# Learned estimates of DFT results for real and hypothetical materials

ML-r²SCAN+rVV10 run on Am2U9Si3At9Br6 [P3_121] finished: plasma frequency = 0.53 eV
ML-r2SCAN meta-GGA run on Nb6Si7As5 [I-42d] finished: plasma frequency = 2.40 eV
ML-r2SCAN meta-GGA run on ZrIrZn11 [C2/m] finished: plasma frequency = 4.27 eV
ML-r2SCAN meta-GGA run on Mn3CPd [Cmcm] finished: plasma frequency = 2.45 eV
ML-r2SCAN meta-GGA run on La2Pd4AuSi3 [P-4m2] finished: plasma frequency = 4.23 eV
ML-r2SCAN meta-GGA run on Rh4GeTe3 [Cmcm] finished: plasma frequency = 3.24 eV
ML-r2SCAN meta-GGA run on ScZr2Rh3 [P4/mmm] finished: plasma frequency = 5.48 eV
ML-r2SCAN meta-GGA run on TiNi3 [P6_3/mmc] finished: plasma frequency = 2.11 eV
ML-r2SCAN meta-GGA run on Si27RuC27 [F-43m] finished: plasma frequency = 1.86 eV
ML-r2SCAN meta-GGA run on Cr4ZnB2As [P4/nmm] finished: plasma frequency = 2.05 eV
ML-r2SCAN meta-GGA run on Ba3Ca2InNi3Ge4 [I4/mmm] finished: plasma frequency = 2.70 eV
ML-r2SCAN meta-GGA run on La2CoGa [P4/mnc] finished: plasma frequency = 2.69 eV
ML-r²SCAN, from the Fermi surface run on GdTe3 [Cmcm] finished: average plasma frequency ωp = 5.78 eV
ML-r2SCAN meta-GGA run on Hf6PN2S3 [C2/m] finished: plasma frequency = 3.80 eV
ML-r2SCAN meta-GGA run on Au5GaIn [Ima2] finished: plasma frequency = 5.98 eV
ML-r2SCAN meta-GGA run on BaSn7 [Fm-3m] finished: plasma frequency = 5.53 eV
ML-r2SCAN meta-GGA run on TaFeCo2Pd2Ga2 [P-4m2] finished: plasma frequency = 3.12 eV
ML-r²SCAN+rVV10 run on Ni2ZnAs2 [P-6m2] finished: plasma frequency = 5.25 eV
ML-r2SCAN meta-GGA run on Pd2Cu5Al [Pbam] finished: plasma frequency = 5.48 eV
ML-r2SCAN meta-GGA run on V12Ga6Tc6C7 [Cmmm] finished: plasma frequency = 2.38 eV
ML-r2SCAN meta-GGA run on Sr7Mn8In7Ag14Sn5 [Cm] finished: plasma frequency = 2.54 eV
ML-r2SCAN meta-GGA run on ZnZrAu4 [C2/m] finished: plasma frequency = 4.63 eV
ML-r2SCAN meta-GGA run on Sr5Pd2 [C2/c] finished: plasma frequency = 2.03 eV
ML-r2SCAN meta-GGA run on Ni12RhGe3 [P4/mmm] finished: plasma frequency = 2.62 eV
ML-r2SCAN meta-GGA run on Ba14Li2In28Cu10AgAu21 [P-4m2] finished: plasma frequency = 3.73 eV
ML-r2SCAN meta-GGA run on TiMg2Si [P4/mmm] finished: plasma frequency = 3.71 eV
ML-r2SCAN meta-GGA run on ScZr3In4 [P4/mmm] finished: plasma frequency = 4.33 eV
ML-r2SCAN meta-GGA run on La2CuGa3Al9Si [I4mm] finished: r2SCAN plasma frequency = 4.34 eV
ML-r2SCAN meta-GGA run on Nb3ZnCuPd10 [P-6m2] finished: plasma frequency = 2.97 eV
ML-r²SCAN+rVV10 run on Ba2Pd3Bi5 [P4/nmm] finished: plasma frequency = 3.35 eV
ML-r2SCAN meta-GGA run on Sr2Co28Ni2Ge4Pt3 [C2/m] finished: plasma frequency = 3.22 eV
ML-r2SCAN meta-GGA run on Al2ZnAg2Sn3 [P6_3/m] finished: plasma frequency = 6.00 eV